According to ML-r²SCAN+U, As6 Co2 Mg1 O24 Sb2 [R-3, #148] has a largest phonon band gap of 194 cm^-1.